Machine-learning estimates, not calculations

When Ca on the Si sublattice directly beside Li at an interstitial site in α-quartz SiO2 (P3221) is calculated with ML-HSE06, the binding energy evaluated at the conduction band's bottom is 0.77 eV.
We ran ML-estimated HSE06 on the Sc_Hf-Si_O complex in monoclinic HfO2 (remark: shallow levels aren't counted) and found that its -1/-2 thermodynamic level (from VBM) is 3.69 eV.
We ran ML-HSE06 on a Cu atom at an interstitial site beside substitutional Cu on the Zn sublattice in wurtzite ZnO and found that its binding energy (Fermi level at the conduction band's bottom) is 1.12 eV.
When Ca substituting for Ti next to S in place of one O atom in anatase TiO2 (I41/amd) is calculated with estimated HSE06, the stabilization energy of the pair in Ca_Ti(-2) + S_O(+6) → Ca_Ti–S_O(+4) is 1.6 eV.
We ran estimated HSE06 on titanium in place of one yttrium atom beside substitutional gallium on the yttrium sublattice in bixbyite Y2O3 (remark: shallow levels aren't counted) and found that its (-2/-3) level measured from the valence band maximum is 5.49 eV.
When diffusing Hf interstitials [+2] in SiC (F-43m) (3C) is calculated with ML-r2SCAN, the migration energy is 1.95 eV.
When a complex of the Fe_i defect and the Y_Al substitutional defect at nearest-neighbour separation in corundum (Al2O3) is calculated with ML-HSE06 (remark: shallow levels aren't counted), the thermodynamic charge transition level (0/-1) from the valence band is 7.96 eV.
When the first-neighbour pair formed by Te on the Sb sublattice and the Fe-on-Ga substitution in zinc-blende GaSb (F-43m) is calculated with ML-estimated HSE06, the binding energy of the pair in charge state 0 is 0.49 eV.
We ran ML-estimated DFT-HSE06 on Be substituting for La neighboring an interstitial vanadium atom in rhombohedral LaAlO$_{3}$ and found that its binding energy of the complex (neutral defects, positive means attraction) is 5.59 eV.
When Sc on Sn's site next to Si on Sn's site in tetragonal rutile SnO2 is calculated with ML-estimated HSE06 (remark: shallow levels aren't counted), the charge transition level (0/-1) below the conduction band minimum is 1.62 eV.
When a nearest-neighbor pair of substitutional Zn on the Al sublattice and substitutional Mo on the Al sublattice in wurtzite AlN is calculated with estimated HSE06 (remark: shallow levels aren't counted), the depth of the -1/-2 level below the CBM is 0.39 eV.
We ran surrogate HSE06 on substitutional beryllium on the cerium sublattice next to a tellurium atom occupying an oxygen site in ceria (CeO2) (Fm-3m) and found that its binding energy (positive if they attract) (Be_Ce(-2) + Te_O(0) → Be_Ce–Te_O(-2)) is 1.98 eV.
We ran ML-estimated HSE06 on Ti on Ga's site next to interstitial Na in wurtzite GaN (P63mc) and found that its binding energy (positive if they attract) (Ti_Ga(+1) + Na_i(+1) → Ti_Ga–Na_i(+2)) is -0.36 eV.
When Ga in place of one Zr atom paired with a Mn atom at an interstitial site in HfZrO4 (Pc) (an ordered alloy) is calculated with ML-predicted HSE06 (remark: shallow levels aren't counted), the E(+1/0) − E_VBM is 3.07 eV.
When Sn substituting for Ga and a single O atom replacing Ga on neighbouring sites in β-Ga2O3 (C2/m) is calculated with ML-estimated HSE06 (remark: shallow levels aren't counted), the depth of the +1/0 level below the CBM is 1.67 eV.
When migration of interstitial barium in Si2N2O (Cmc21) (orthorhombic, charge +2) is calculated with surrogate r2SCAN, the energy barrier for diffusion (excluding formation) is 1.36 eV.
We ran estimated HSE06 on Y on Ge's site next to Zn on Ge's site in alpha-quartz GeO2 (P3121) and found that its pair binding energy (Y_Ge(-1) + Zn_Ge(-2) → Y_Ge–Zn_Ge(-3)) is -1.3 eV.
We ran surrogate HSE06 on the nearest-neighbour pair of interstitial N and Y substituting for Si in diamond cubic Si (Fd-3m) (remark: shallow levels aren't counted) and found that its thermodynamic charge transition level (+2/+1) from the valence band is 0.13 eV.
We ran ML-predicted HSE06 on Zr_int^0 in zinc-blende AlAs and found that its kinetic barrier to long-range diffusion is 1.84 eV.
We ran ML-HSE06 on interstitial Co beside an As atom occupying an O site in cuprite Cu2O (remark: shallow levels aren't counted) and found that its +1/0 level, VBM-referenced is 1 eV.
We ran surrogate HSE06 on the Mn interstitial and the Li_i defect side by side in diamond-cubic Ge (Fd-3m) and found that its neutral-state association energy is 0.38 eV.
We ran surrogate HSE06 on the 1NN complex of one Al atom in place of a host B atom with the F-on-N substitution in h-BN (remark: shallow levels aren't counted) and found that its thermodynamic charge transition level (+2/+1) from the valence band is 1.95 eV.
We ran ML-r2SCAN on Mn substituting In and migrating via a In vacancy in charge state -1 in InP (zinc-blende) and found that its migration enthalpy is 1.84 eV.
We ran ML-estimated HSE06 on a Se_P substitution next to a Li_i interstitial in zinc-blende GaP (F-43m) and found that its binding energy when E_F lies at mid-gap is -0.43 eV.
We ran ML-estimated HSE06 on a complex of substitutional Si on the N sublattice and Zn on the Si site in β-Si3N4 (remark: shallow levels aren't counted) and found that its transition level above valence band (-1/-3) is 4.47 eV.
We ran estimated HSE06 on the nearest-neighbour pair of the Ga_Sn substitutional defect and Cd substituting for Sn in litharge-type SnO and found that its binding energy (attraction positive) for Cd_Sn(0) + Ga_Sn(-1) → Cd_Sn–Ga_Sn(-1) is 0.23 eV.
When Mg on Be's site next to interstitial Fe in wurtzite BeO (P63mc) is calculated with estimated HSE06, the binding energy (positive if they attract) (Fermi level at the valence band's top) is -0.23 eV.
When interstitially diffusing Cr in the +3 charge state in GaAs (zinc-blende) is calculated with estimated r2SCAN, the activation energy for migration is 1.25 eV.
We ran ML-predicted HSE06 on one Ta atom in place of a host Zr atom and Zn on the Zr sublattice on neighbouring sites in monoclinic ZrO2 (remark: shallow levels aren't counted) and found that its ε(+1/0) above the valence band maximum is 1 eV.
We ran ML-estimated HSE06 on the first-neighbour pair formed by the Sr_W substitutional defect and the Cl-on-S substitution in tungstenite (WS2) (P63/mmc) (remark: shallow levels aren't counted) and found that its ε(+1/0) above the valence band maximum is 0.06 eV.
When Br on O's site next to C on O's site in hexagonal La2O3 is calculated with ML-estimated HSE06, the binding energy (positive if they attract) (Br_O(+1) + C_O(+2) → Br_O–C_O(+3)) is 0.36 eV.
We ran ML-HSE06 on one Li atom in an interstitial position next to the Br_O substitutional defect in bixbyite In2O3 (Ia-3) and found that its binding energy (positive if they attract) (Br_O(+1) + Li_i(+1) → Br_O–Li_i(+2)) is -0.23 eV.